Estimates, from a fitted model

Columns: ML-estimated optical refractive index; ML-estimated Debye temperature θ_D [K]
indium tin oxide In<sub>1.7</sub>Sn<sub>0.3</sub>O<sub>3</sub> | 2.06 420
PrTeCl | 2.91 230
K2Be2PdI10 | 2.15 100
SbSe<sub>3</sub>Tl<sub>3</sub> | 3.60 110
rubidium gallium tungsten selenide RbGaW<sub>2</sub>Se<sub>8</sub> | 2.74 150
niobium dysprosium holmium oxide NbDy<sub>0.3</sub>Ho<sub>0.7</sub>O<sub>4</sub> | 2.13 420
FeRb<sub>3</sub>C<sub>6</sub>N<sub>6</sub> | 1.57 230
BeAg2F4 | 1.56 200